{"compound": "C", "space_group": "P63/mmc", "system": "dilute N solute on C's site", "method": "ML-r2SCAN+rVV10", "E_sol relative to the pure solute element [eV]": 1.02}
{"compound": "face-centered cubic Pd", "system": "isolated Cu impurity", "method": "ML-DFT-r2SCAN", "E_sol relative to the pure solute element [eV]": -0.19}
{"compound": "Re", "space_group": "No. 223", "system": "isolated Ir impurity", "method": "ML-DFT-r2SCAN", "E_sol relative to the pure solute element [eV]": -0.77}
{"compound": "Mg", "space_group": "Fm-3m", "system": "dilute Mo solute", "method": "ML-DFT-r2SCAN", "E_sol relative to the pure solute element [eV]": 1.54}
{"compound": "fcc Cu", "system": "isolated Cr impurity", "method": "ML-DFT-r2SCAN", "E_sol relative to the pure solute element [eV]": 0.62}
{"compound": "Zr", "space_group": "No. 194", "system": "isolated As impurity", "method": "ML-DFT-r2SCAN", "E_sol relative to the pure solute element [eV]": -1.45}
{"compound": "Sn", "space_group": "Fd-3m", "system": "dilute Ga solute", "method": "ML-DFT-r2SCAN", "E_sol relative to the pure solute element [eV]": 0.20}
{"compound": "Sr", "space_group": "Im-3m", "system": "dilute Si solute", "method": "ML-DFT-r2SCAN", "E_sol relative to the pure solute element [eV]": -0.13}
{"compound": "Mo", "space_group": "Im-3m", "system": "dilute Cu solute", "method": "ML-DFT-r2SCAN", "E_sol relative to the pure solute element [eV]": 1.12}
{"compound": "Nb", "space_group": "Im-3m", "system": "dilute Sc solute", "method": "ML-DFT-r2SCAN", "E_sol relative to the pure solute element [eV]": 0.56}
{"compound": "Se", "space_group": "P63/mmc", "system": "dilute Be solute", "method": "ML-r2SCAN+rVV10", "E_sol relative to the pure solute element [eV]": -0.43}
{"compound": "fcc Pt", "system": "isolated Sc impurity", "method": "ML-DFT-r2SCAN", "E_sol relative to the pure solute element [eV]": -4.37}
{"compound": "Al", "space_group": "No. 225", "system": "isolated Sn impurity", "method": "ML-DFT-r2SCAN", "E_sol relative to the pure solute element [eV]": 1.14}
{"compound": "Ir", "space_group": "No. 225", "system": "isolated Ru impurity", "method": "ML-DFT-r2SCAN", "E_sol relative to the pure solute element [eV]": -0.16}